RbMgNbAg<sub>2</sub>Se<sub>4</sub>S [No. 176] | ML-DD-r2SCANH with spin-orbit coupling | estimated energy band gap: 1.79 eV
Tm<sub>2</sub>MgSc<sub>2</sub>CdS<sub>2</sub> [No. 160] | ML-DFT-r2SCAN | K<sub>0</sub>: 69 GPa
Ti5Rh4Pd [P4/mmm] | ML-DFT-r2SCAN | K<sub>0</sub>: 193 GPa
Zr<sub>17</sub>Fe<sub>16</sub>B<sub>42</sub>C<sub>2</sub> [No. 123], (201) facet | ML-DFT-r2SCAN | γ<sub>surf</sub>: 2.64 J m⁻²
K<sub>4</sub>Sr<sub>6</sub>Te<sub>3</sub>SeS<sub>2</sub>O<sub>2</sub> [No. 2], (001) facet, from the bulk band edges | ML-r2SCAN+rVV10 | ionisation energy: 3.46 eV
Zn(0001)/single-layer WSSe (S side down) junction | ML-r2SCAN+rVV10 with HSE06 band edges (remark: this method failed a lab check) | n-type SBH: 0.37 eV
La<sub>3</sub>MgIr<sub>8</sub> [No. 160] | ML-DFT-r2SCAN | intraband plasma frequency: 2.58 eV
MgBeZrSiN<sub>4</sub> [No. 7], (010) facet | ML-DFT-r2SCAN | ionisation energy: 4.60 eV
Li2ZrO3 [C2/m], at 300 K | ML-DFT-r2SCAN | isotope-pure lattice thermal conductivity (LTC): 2.28 W/m-K
NbZn5 [P4/mmm], (101) surface | ML-DFT-r2SCAN | WF: 4.30 eV
Hf3Ni6P8Pd2Pb [Pmn21] | ML-DFT-r2SCAN | enthalpy of formation: -0.75 eV/atom
trigonal PtS<sub>2</sub>(0001)/cubic Cu(110) interface, fit 4 | ML-r2SCAN+rVV10 (remark: this method failed a lab check) | separation work: 1.48 J m⁻²
CdB<sub>4</sub>Sb<sub>4</sub>Te [No. 160], V<sub>Sb</sub> | ML-r2SCAN+rVV10 with HSE06 band edges (remark: further charges may be stable) | trap level E<sub>t</sub> − E<sub>v</sub> (0/−): 0.20 eV
Na<sub>2</sub>MgSnS<sub>4</sub> [No. 121], (001) facet, from the bulk band edges | ML-DFT-HSE06 | ionisation energy: 5.17 eV
Pd3Au [P63/mmc], (0001) surface | an ML model of the study of adsorption in HSE06 (starting from r2SCAN+rVV10's structures) | oxygen adsorption energy calculated with the HSE06 hybrid functional: 1.61 eV
KGeSi<sub>2</sub>As<sub>3</sub> [No. 12] | ML-r2SCAN+rVV10 | electron effective mass m*: 0.46 m₀